Estimates, from a fitted model

ML-estimated stiffness coefficient C11 [GPa]
Mo3Sb5.96Te1.04 181
Pd0.6Pt0.4 298
Zn0.2Mn2.23Fe0.47Ca0.12Al1.98Si3O12 306
Br16CsFe3Zr2 22.4
YSi2Ag2 166
SnGeS4 39.4
sodium tetrafluorobromate(III) (NaBrF4) 35.9
cubic Ho2Zr2Se7 (Fd-3m, #227) 112